crystal  space group  method  remark  highest phonon wavenumber at q = 0 (without LO–TO splitting) [cm-1]
CdAlScO4  Imma  ML-r2SCAN+U  without LO-TO splitting  693